| compound | space group | case | functional | result |
|---|---|---|---|---|
| Ca3Cl2O6Se2 | C2 | - | ML-r2SCAN shifted to the HSE06 gap | real part of the complex refractive index at 589 nm 1.80 |
| Nb3Rh4Zn | Pmma | - | ML-r²SCAN | imaginary part of the interband dielectric function at 1.5 eV 38.6 |
| MnNi2O8P2 | P21/c | at 300 K | ML-r2SCAN+U | 50% thermal conductivity accumulation frequency 70.0 cm⁻¹ |
| Cl3O6UY3 | P63/m | at 300 K | ML-r²SCAN | constant-volume heat capacity 2.24 MJ/(m³ K) |